Values estimated by a neural network for possibly hypothetical materials:

[ML-r2SCAN with HSE06's shift] non-crystalline Ta–Zn–O (26.9 at.% Ta, 3 at.% Zn and 70.1 at.% O) (remark: a learned potential made the glass; this method failed a lab check): estimated Tauc gap = 4.67 eV
[ML-r2SCAN] Hf2AuAl2 [C2/m]: B0 = 136 GPa
[ML-r2SCAN+rVV10] InSeI in bilayer form (remark: this method failed a lab check): work of separation = 0.205 J m-2
[ML-r2SCAN+rVV10] Ta(110) [Im-3m] on Ba2SnO4(001) [I4/mmm] (remark: this method failed a lab check): work of separation = 1.20 J m-2
[ML-r2SCAN with HSE06 band edges] Ba2BNbO6 [I-4m2], Nb on B's site (remark: further charges may be stable): (0/1−) CTL above the VBM = 3.95 eV
[ML-HSE06] tetragonal ordered Ga0.5Al0.5Se [#140], S-on-Al substitution (SAl) (remark: further charges may be stable): (1+/0) CTL above the VBM = 0.15 eV
[ML-r2SCAN] monoclinic Zn2Cd7InIr2O5 [#14]: estimated band gap = 0.00 eV
[ML-HSE06] monoclinic Ca2LaAg5S6 [#12]: ε∞ = 6.03
[ML-PBE0] rhombohedral ScBS3 [#167], Si-on-B substitution (SiB) (remark: further charges may be stable): (0/1−) CTL above the VBM = 2.25 eV
[ML-r2SCAN] rhombohedral Ge2Te3 [#148]: modulus of rigidity = 6.8 GPa
[ML-DD-RSH-CAM] Cu2MoS4 [P-42m], Tm on Cu's site (remark: further charges may be stable; 4f levels left out): (1+/0) CTL above the VBM = 1.66 eV
[ML-r2SCAN+rVV10] monoclinic Cd2AuGaSe4 [#8]: formation energy = -0.48 eV/atom
[ML-r2SCAN] hexagonal Na3YCl6 [#186]: formation energy = -2.35 eV/atom
[ML-r2SCAN+rVV10] CuIBr in bilayer form (remark: this method failed a lab check): work of separation = 0.226 J m-2
[ML-r2SCAN+rVV10] orthorhombic RbPbPS4 [#19], (113) slab: surface formation energy = 0.29 J m-2
[ML-HSE06] triclinic SrMgMo6S8 [#1]: estimated band gap = 1.94 eV
[ML-r2SCAN+rVV10] PdTe(0001) [P63/mmc] on SrF2(111) [Fm-3m] (remark: this method failed a lab check): work of separation = 0.32 J m-2
[ML-r2SCAN] tetragonal Pd4AgZn3 [#123]: unscreened plasma frequency = 6.28 eV
[ML-r2SCAN+rVV10] trigonal Ta3P12S15Br5Cl10 [#143], calculated at 300 K: lattice thermal conductivity κ_pure of isotopically pure material = 0.64 W/m·K
[ML-r2SCAN+rVV10] non-crystalline Hf–Al–Si–O (20.9 at.% Hf, 9.4 at.% Al, 4.5 at.% Si and 65.1 at.% O) (remark: a learned potential made the glass): energy of formation = -3.50 eV/atom
[an ML model of the study of a defect (r2SCAN, against HSE06's band edges)] monoclinic Cu2HgGeTeS3 [#8], Mg-on-Cu substitution (MgCu) (remark: further charges may be stable): formation energy of the defect with the Fermi level at mid-gap, under growth conditions that favour it = 0.56 eV
[ML-HSE06] monoclinic AlO(OH) [#12], (100) slab, from the bulk band edges: ionisation energy = 7.42 eV
[ML-HSE06] rhombohedral Sc3I4Br2F3 [#166]: ε∞ = 3.73
[ML-r2SCAN+rVV10] In(101) [I4/mmm] on InPS4(100) [I-4] (remark: this method failed a lab check): work of separation = 0.48 J m-2